# Estimates from a network trained on simulations for known or invented materials

OsSb₂(101) [Pnnm] with an YSb(100) [Fm-3m] overlayer; ML-r2SCAN+rVV10 with HSE06 band edges (remark: this method failed a lab check); electron Schottky barrier 0.52 eV